Approximate values from a learned model (not calculations):

Compound & Space group & System & Functional & Remark & Result \\
\hline
NaSbO$_{3}$–SrZrO$_{3}$ heterointerface, pseudomorphic on SrZr$_{0.75}$Sn$_{0.25}$O$_{3}$(001) & - & - & an ML model of a dielectric-dependent hybrid + SOC & this method failed a lab check & conduction band offset E$_{c}$(second layer) − E$_{c}$(first layer) 3.32 eV \\
Zn2HfO4 & Pbca & - & ML-r²SCAN & - & high-frequency dielectric constant 4.23 \\
Rb$_{3}$Ca$_{2}$TaO$_{6}$ & C2/m, monoclinic & - & ML-r²SCAN & - & clamped-ion permittivity ε$_{∞}$ computed with the r2SCAN functional 3.44 \\
lithium orthotantalate & C2/c, monoclinic & paired Li-on-Ta and Ta-on-Li antisites, charge: 0 & ML-r²SCAN & - & antisite pair formation energy (nearby sites) 1.79 eV \\